A fitted model's guesses for materials that may not exist (not simulated directly)

Compound	Symmetry	System	Theory	Remark	Result
Ba3MnTi2O9	P-3m1	-	ML-r²SCAN+U and HSE06	-	static k value 67
Sr4Mn3ZrO12	R-3m	300 K	ML-r²SCAN+U	-	lattice thermal conductivity κl in the absence of isotopic disorder 4 W/(m K)
melt-quenched amorphous (SiO2)0.474(ZnO)0.37(Ga2O3)0.156	-	-	ML-r²SCAN+rVV10	a learned potential made the glass	per-atom formation energy -2.3 eV/atom
Al3Sc(111) on NbC(110) (rock salt structure)	-	-	ML-r²SCAN+rVV10	this method failed a lab check	work of separation W_sep 3.6 J/m²
Zr5Mn4Pt	C2	-	ML-r2SCAN	-	plasma energy ħω_p 1.8 eV
bilayer La2PI2	-	-	ML-r²SCAN+rVV10	this method failed a lab check	ideal work of separation 0.21 J/m²
Pr2CuAl	P21/m	-	ML-r2SCAN	-	B0 52 GPa
ordered Cd0.5Hg0.5Te	Pna21	Hg interstitial	ML-r²SCAN with HSE06 band edges	further charges may be stable	ε(+1/0) − Ev 0.8 eV